Neural-network predictions for possibly hypothetical materials (not simulated directly):

With ML-r2SCAN+rVV10, we obtain for a Ba$_{3}$SnO(100)/hexagonal MoTe$_{2}$(0001) stack a closest atomic contact across the interface of 3.4 Å.